EuAu$_{2}$P$_{2}$ (No. 194), $\mathrm{V_{Eu}}$ migration, path: the easiest by ML-r²SCAN+rVV10 on a learned potential's paths → E$_{mig}$ 2.36 eV
In$_{0.1875}$Al$_{0.125}$Ga$_{0.6875}$As$_{0.75}$P$_{0.25}$/In$_{0.0625}$Al$_{0.1875}$Ga$_{0.75}$As$_{0.625}$P$_{0.375}$ interface, strained to Ge (110) by ML-HSE06+SOC (remark: this method failed a lab check) → valence band offset ΔE$_{v}$ (positive if lower in In$_{0.0625}$Al$_{0.1875}$Ga$_{0.75}$As$_{0.625}$P$_{0.375}$) 0.11 eV
stack of two GaGeTe monolayers by ML-r²SCAN+rVV10 (remark: this method failed a lab check) → energy per unit area required to separate the layers 0.251 J/m2
TbNi6Ge4 (P-6m2) by ML-r2SCAN → shear modulus μ 61 GPa
AgMg$_{2}$AlSe$_{4}$ (No. 121), Mg-on-Al antisite ($\mathrm{Mg_{Al}}$), under the most favorable growth conditions for the defect by ML-r²SCAN with HSE06 band edges (remark: further charges may be stable) → midgap formation energy 0.39 eV
(100)-oriented ZnInSbTe surface (No. 31) by ML-r2SCAN → VBM depth below vacuum 5.01 eV
P21/m ZrTe3(001) on Pm-3m SrTiO3(110) by ML-r²SCAN+rVV10 (remark: this method failed a lab check) → work per unit area to separate the interface into two free surfaces 0.35 J/m2
Y₂Ni₃IrCl₁₅ (P-1) by ML-r²SCAN+U+rVV10 and HSE06 → ε$_{s}$ 5.62
RuTaO$_{5}$ (No. 5) by ML-r²SCAN+rVV10 → estimated energy band gap 0.46 eV
TlH$_{4}$F$_{5}$ (No. 88) by ML-HSE06 → estimated energy band gap 6.89 eV
Ba$_{2}$ErGaS$_{5}$ (No. 62) by ML-HSE06 → formation enthalpy -1.98 eV atom⁻¹
amorphous Ga-doped SiO$_{2}$ (11 cation % Ga) by ML-r²SCAN with HSE06's shift (remark: a learned potential made the glass; this method failed a lab check) → estimated Tauc gap 6.21 eV
AuPtMn2O4 (R-3m), (10-17) surface by ML-r2SCAN → surface energy 1.12 J/m2
(113)-oriented HfPd$_{12}$Pb$_{3}$ surface (No. 123) by ML-r2SCAN → surface energy 1.36 J/m2
Ti$_{8}$Mn$_{3}$AlSi$_{16}$ (No. 200) by ML-r2SCAN → plasma frequency ω$_{p}$ 1.85 eV
Ba3Cu4As4 (Immm) by ML-r2SCAN → shear modulus μ 35.7 GPa
As$_{2}$S$_{3}$(010) covered by MgCl$_{2}$(0001) by ML-r²SCAN+rVV10 (remark: this method failed a lab check) → work per unit area to separate the interface into two free surfaces 0.19 J/m2
LaNi$_{2}$(100) covered by LaRu$_{2}$(110) by ML-r²SCAN+rVV10 (remark: this method failed a lab check) → work per unit area to separate the interface into two free surfaces 3.42 J/m2
amorphous tungsten-boron-phosphorus (55 at.% W, 35 at.% B and 10 at.% P) by ML-r2SCAN (remark: a learned potential made the glass; the modulus is about 15% above a fully relaxed glass's) → modulus of elasticity 279 GPa
amorphous Zr11Se77Sb12 by ML-r²SCAN+rVV10 (remark: a learned potential made the glass) → modulus of elasticity 19.1 GPa
KSrScI$_{6}$ (No. 163) by ML-r²SCAN+rVV10 → m$_{h}$ 2.53 m_0
Ra2NaCaMg3BO10 (P-1), neutral O vacancy, O-rich by ML-r²SCAN+rVV10 → defect formation energy 0.49 eV
InAsP (P fraction 0.9375)/AlPSb (Sb fraction 0.9375) interface, strained to GaAs (001) by ML-HSE06+SOC (remark: this method failed a lab check) → conduction band offset ΔE$_{c}$ (positive if lower in InAs$_{0.0625}$P$_{0.9375}$) 0.19 eV
Pb4HfSn2FeO13 (P21) by ML-r2SCAN → estimated energy band gap 0.25 eV